Surrogate-model predictions

Within surrogate r2SCAN+rVV10, the ThNi2(0001)/cubic GeTe(100) interface (remark: this method failed a lab check: work of separation) is found to have a work per unit area to separate the interface into two free surfaces of 2.79 J m-2. the Cu2GeS3(010)/ZrSe3(001) interface was studied in surrogate r2SCAN+rVV10, where its work per unit area to separate the interface into two free surfaces equals 0.39 J m-2.